A fitted model's guesses for real and hypothetical materials

1. amorphous Ir50P50 oxide: ML-r2SCAN with HSE06's shift (remark: a learned potential made the glass; this method failed a lab check) estimated Tauc gap 3.98 eV
2. Ba5NiO6 [C2/m], Pd on Ni's site, in the growth that favours it most: ML-r2SCAN with HSE06 band edges (remark: further charges may be stable) midgap formation energy 0.66 eV
3. K2GeH [Pnma]: ML-r2SCAN+rVV10 hole mass 3.01 m0
4. Si-terminated CoSi(111) covered by Ir(111): ML-r2SCAN+rVV10 (remark: this method failed a lab check) work of separation 4.12 J/m^2
5. LiThCu4 [Cmmm], (131) surface: ML-r2SCAN work function 3.43 eV
6. Ag(111) [Fm3̄m] on an Ac(111) [Fm3̄m] substrate: ML-r2SCAN+rVV10 (remark: this method failed a lab check) work of separation 2.02 J/m^2
7. La₆Mg₃Al₁₆Cr₉Re₂ [C2/m]: ML-r2SCAN estimated bandgap 0.00 eV
8. Te₃SO₁₂ [P2₁], fluorine replacing tellurium: ML-HSE06 (remark: further charges may be stable) transition level ε(1+/0) measured from the VBM 1.15 eV